Y$_{3}$In$_{2}$Bi$_{3}$Te$_{12}$ in Pc | ML-r²SCAN+rVV10 | isotopically pure average lattice thermal conductivity at room temperature (r2SCAN, BTE) 0.7 W/(m·K)